The numbers that follow are not calculations or measurements: all are machine-learned estimates of what the specified method would give. Some random noise has been added.

The estimated HSE06 result for the neutral complex binding energy of Ta at an interstitial site and a single Mg atom replacing Sn in adjacent positions in the rutile SnO2 lattice is 5.83 eV.
For Sb(0001) deposited over P at 2.5 atoms per nm² on C-ended W2C(110) (ζ-Fe2N structure) (remark: this method has passed no lab check, and failed one on pairs that react), the relaxed work of separation expected from estimated r2SCAN+rVV10 is 1.0 J/m2.
Estimated r2SCAN puts the interfacial dopant segregation energy for Gd on SiGe(110) with the C_i defect at the interface (remark: an idealized interface) at about -4.1 eV.
[estimated r2SCAN] The segregation energy for Ge at a site normally held by Si at the Si(001) face beneath a layer of amorphous SiO1.22N0.52 (remark: an idealized interface; a learned potential made the glass) is about 0.1 eV.
Note that the estimated HSE06 sequential binding energy (energy with which the preformed neutral cluster holds one further neutral interstitial) for the complex formed when an interstitial C atom joins a vacancy whose nearest neighbours include three Mg in germanium is 3.5 eV.
Note on an interstitial Pt atom in the interfacial region of Li (bcc)/Ge(001) (remark: an idealized interface): bulk-to-interface segregation energy with estimated r2SCAN is -1.9 eV.
According to estimated HSE06, the binding energy for Hf on the Mg sublattice and one Hf atom in an interstitial position on neighbouring sites in rock-salt MgO (remark: all defects neutral) equals 1.8 eV.
Based on estimated r2SCAN+rVV10, the relaxed work of separation (cost per unit area of detaching the film, with the impurity on the more favourable face) for the Sn(100)/TiSi2(001) (C49 structure) stack with 5.3e14 atoms/cm² of Cl between the layers (remark: this method has passed no lab check, and failed one on pairs that react) is estimated at 0.7 J/m2.
Using estimated r2SCAN+rVV10, we find that the interfacial work of separation for andalusite-type Al2SiO5(001) covered first with 4.9e14 atoms/cm² of O and then with W(110) (remark: this method failed a lab check: a work of adhesion's change between two substrates) is 1.80 J/m2.
